Estimates, from a fitted model

Columns: ML-estimated bulk modulus B [GPa]; ML-estimated heat conductivity [W m⁻¹ K⁻¹]; ML-estimated enthalpy of formation [eV/atom]; ML-estimated linear thermal expansion coefficient [10⁻⁶/K]
HgHo₂Se₄: 63 1.23 -1.56 8
NdFeAsO₀.₇₉F₀.₂₁: 97 2.70 -1.94 14
AsV₂: 161 10.0 -0.52 11
Br₂MnO₆: 21.5 2.35 -0.43 34
Be4Mg3F14: 60 8.3 -3.71 11
Co₃H: 181 31.8 -0.01 14
RbCrCuF6: 41.7 1.60 -2.67 17
Cr₂O₄Sn: 129 3.60 -2.06 6.3
Al₀.₈Fe₀.₂O₂H: 138 5.9 -2.35 9
BeI₂O₆: 24.6 1.91 -0.90 25
orthorhombic O₃SrTm (Pnma): 122 3.07 -3.41 11
LuO₈RbSi₃: 69 2.12 -3.26 7.9
GaIO: 29.5 3.50 -1.47 16
PSr₂₂: 13.2 7.6 -0.12 25
MgH₁.₈Ag₀.₂SO₅: 52 2.18 -1.81 14
S₂Sb: 29.3 2.02 -0.25 16
BaFS₂Sc: 66 2.02 -2.86 13
Ru7Ge: 285 20.4 -0.04 8
IOSm: 38.2 2.85 -2.99 18
Ba₂LaNb₃O₁₁: 106 1.27 -3.24 11
Mo₂N₃: 308 33.0 -0.33 6.6
DyLiNiS₆W: 62 1.36 -1.16 14
C₃Co₇: 239 8.7 0.09 10
IrOCl: 50 14.3 -0.64 12